Neural-network predictions for real and hypothetical materials.

With ML-r2SCAN with HSE06 band edges, we obtain for antisite Po on the Be sublattice (Po$_{\mathrm{Be}}$) in Be$_4$Ge$_5$As$_6$Po (F$\bar{4}$3m, no. 216) (under the most favorable growth conditions for the defect) (remark: further charges may be stable) a midgap formation energy of 3.02 eV.
Calculations on Br at the Se position (Br$_{\mathrm{Se}}$) in GeAsSe (C2/m, no. 12) (under the most favorable growth conditions for the defect) with ML-r2SCAN+rVV10 with HSE06 band edges (remark: further charges may be stable) yield a midgap formation energy of 1.20 eV.
Calculations on N at the O position (N$_{\mathrm{O}}$) in inverse spinel Zn$_2$SnO$_4$ (P4$_1$22, no. 91) (under the most favorable growth conditions for the defect) with ML-r2SCAN with HSE06 band edges (remark: further charges may be stable) yield a midgap formation energy of 2.75 eV.
Calculations on a Br interstitial (Br$_{\mathrm{i}}$) in LiCuS (Pnma, no. 62) with an ML model of the study of a defect (r2SCAN, against HSE06's band edges) (remark: further charges may be stable) yield a defect formation energy E$_f$ (E$_F$ at midgap, most favorable chemical potentials) of 3.41 eV.